# Neural-network predictions for real and hypothetical materials (not simulated directly)

ML-DFT-r2SCAN gives Rh and Sn on each other's sites in RhSn₄ [P3₁21] (charge: 0) an energy cost of swapping two nearby atoms of 2.40 eV.